# Surrogate-model predictions for possibly hypothetical materials (not calculations)

At the ML-HSE06 hybrid DFT level, the (100) facet of Cr2MgCuO8 (space group C2/m) (from the bulk band edges) shows an E_vac − E_VBM of 9.30 eV.